Approximate values from a learned model for possibly hypothetical materials (not first-principles results):

We ran ML-r2SCAN meta-GGA on NaYSe2O8 [C2/m, #12] and found that its hole mass is 4.0 mₑ.

We ran ML-r2SCAN+rVV10 with HSE06 band edges on As2Te3(001) contacted by TaN(10-10) [P-6m2] (remark: this method failed a lab check) and found that its ΦBn is 0.55 eV.